Properties predicted by machine learning for materials that may not exist

Q: What does ML-r2SCAN give for amorphous Fe89Ta7B4 (remark: a learned potential made the glass)?
A: The density is 8.58 g/cm³.

Q: What does ML-r²SCAN+rVV10 give for an orthorhombic Y4C5(010)/monoclinic As2Se3(010) stack (remark: this method failed a lab check)?
A: The work of separation is 2.32 J/m².

Task: estimate the ML-r2SCAN result for a (0001)-oriented SrRh6Sb4 surface in P-6m2, hexagonal.
Answer: surface energy 1.29 J/m²

Task: estimate the ML-HSE06 + spin-orbit coupling result for the interface of Al0.5625Ga0.4375P0.6875Sb0.3125 with Al0.5In0.5P (substrate: GaAs(110)) (remark: this method failed a lab check).
Answer: hole barrier from the first layer into the second 0.70 eV

Q: What does ML-r2SCAN give for dilute-limit B incorporation in silver (Ag)?
A: The heat of solution from its element is 2.43 eV.

Task: estimate the ML-r²SCAN with HSE06 band edges result for the La4Rh3/α-Ga2O3(0001) contact (remark: this method failed a lab check).
Answer: electron barrier 0.15 eV

Task: estimate the ML-r2SCAN result for Sr3Nb2O8 in R-3, rhombohedral.
Answer: electronic permittivity by r2SCAN 3.30

Q: What does ML-r²SCAN and r²SCAN+rVV10 give for K2In2As3 in P21/c, monoclinic?
A: The static dielectric constant is 14.0.

Q: What does ML-r2SCAN give for the Ba3Os–amorphous SiO2 interface (remark: a learned potential made the glass; this method failed a lab check)?
A: The effective work function is 2.79 eV.

Task: estimate the ML-HSE06 result for PaTaO5 in C2/c, monoclinic.
Answer: static dielectric constant 38.3

Task: estimate the ML-HSE06 + spin-orbit coupling result for the interface of InP0.5As0.5 with Al0.8125Ga0.1875As0.5Sb0.5 (substrate: InP(001)) (remark: this method failed a lab check).
Answer: hole barrier from the first layer into the second -0.18 eV

Q: What does an ML model of a dielectric-dependent hybrid + spin-orbit coupling give for the interface of Y0.5Bi0.5Ga0.25Lu0.75O3 with AgNb0.75Ta0.25O3 (substrate: GdScO3(001)) (remark: this method failed a lab check)?
A: The hole barrier from the first layer into the second is 0.35 eV.